ML estimates for materials that may not exist (not simulated directly).

At the ML-HSE06+D3 level, CdY₂SiN₄ in I4̄2m, tetragonal shows a predicted band gap of 2.67 eV.
According to ML-DFT (r2SCAN), HfTi₂CN₂ in Cmcm, orthorhombic has a shear modulus of 195 GPa.